formula  space group  system  theory  remark  result
BiGa₂S₄  P4/nnc  As-on-S substitution (As(S))  ML-HSE06  further charges may be stable  transition level above valence band (+1/0) 0.66 eV
non-crystalline carbon-hydrogen (76 at.% C and 24 at.% H, 2.401 g/cc)  -  -  ML-r2SCAN+rVV10  a learned potential made the glass  formation energy 0.37 eV/atom
non-crystalline Hf₀.₅₆W₀.₄₄O₂.₄₄  -  -  ML-r2SCAN  a learned potential made the glass  static dielectric constant 13.3
NdMo6Se8  R-3  -  ML-r2SCAN+rVV10  4f levels left out  estimated band gap 0.00 eV